Surrogate-model predictions

| crystal | functional | remark | work of separation W_sep [J/m2] |
|---|---|---|---|
| Im-3m K(110) on Fm-3m Co2MnSn(110) | surrogate r²SCAN+rVV10 | - | 1.06 |
| film of Zr5Al3C(10-10) on PrPt2(100) | surrogate r²SCAN+rVV10 | - | 3.37 |
| AgMg(110) on MoO2(100) (tugarinovite structure) | surrogate r²SCAN+rVV10 | this method has passed no lab check, and failed one on pairs that react | 1.75 |
| film of BaWO4(001) on Cu2HgGeS4(001) | surrogate r²SCAN+rVV10 | - | 0.57 |
| Pm-3m FeNi3(100) on Fm-3m VH2(111) | surrogate r²SCAN+rVV10 | - | 4.38 |
| film of Ru2Si(001) on Si(100) | surrogate r²SCAN+rVV10 | this method failed a lab check: work of separation | 4.44 |
| film of NbSb2(10-1) on TiSi(001) | surrogate r²SCAN+rVV10 | - | 1.58 |
| film of SnO2(100) on Na2PtO2(010) | surrogate r²SCAN+rVV10 | - | 1.14 |
| film of LaMg(110) on Mo2B(001) | surrogate r²SCAN+rVV10 | - | 2.92 |
| Pm-3m Cu3Au(111) on Fm-3m PtIn2(110) | surrogate r²SCAN+rVV10 | - | 2.28 |
| film of HfTe5(010) on LaAsTe(101) | surrogate r²SCAN+rVV10 | this method failed a lab check: work of separation | 0.47 |
| film of Sc5Ge3(0001) on SrMg2Sb2(0001) | surrogate r²SCAN+rVV10 | this method failed a lab check: work of separation | 2.06 |
| film of IrO2(100) on YCu5(10-10) | surrogate r²SCAN+rVV10 | - | 4.34 |
| film of fcc Co(110) on ZrSiSe(001) | surrogate r²SCAN+rVV10 | - | 1.46 |
| P63/mmc InGaO3(0001) on Fm-3m Tl2PtCl6(111) | surrogate r²SCAN+rVV10 | - | 0.34 |
| film of SrPd2(111) on V3Ge(110) | surrogate r²SCAN+rVV10 | - | 2.74 |
| Pnnm OsP2(010) on Fm-3m LiCl(100) | surrogate r²SCAN+rVV10 | - | 0.31 |
| film of ThTe(100) on CoSn2(110) | surrogate r²SCAN+rVV10 | - | 3.31 |
| film of K(110) on InGaO3(0001) | surrogate r²SCAN+rVV10 | this method failed a lab check: work of separation | 1.65 |
| Pm-3m ZrRu(111) on Pnma PtGe(001) | surrogate r²SCAN+rVV10 | - | 3.92 |
| I4/mmm In(110) on Fm-3m ScN(100) | surrogate r²SCAN+rVV10 | this method failed a lab check: work of separation | 0.91 |
| film of AuI(001) on MgCl2(0001) | surrogate r²SCAN+rVV10 | - | 0.17 |
| film of ZnF2(110) on CrSi2(10-10) | surrogate r²SCAN+rVV10 | - | 1.35 |
| film of VP(10-10) on Cr2AlC(0001) | surrogate r²SCAN+rVV10 | - | 4.05 |